# Output of a DFT surrogate

* Ni₃Si(110)/trigonal La₂O₃(0001) stack: ML-r2SCAN+rVV10 (remark: this method failed a lab check) work of interfacial separation 1.94 J/m2
* R3m InSe(0001) on Fm-3m AgBr(110): ML-r2SCAN+rVV10 (remark: this method failed a lab check) work of interfacial separation 0.30 J/m2